ML estimates for materials that may not exist (not calculations).

1. amorphous Al26.3Si10.7Zn1.1O61.9: ML-r²SCAN with HSE06's shift (remark: a learned potential made the glass; this method failed a lab check) estimated Eg (Tauc) 5.67 eV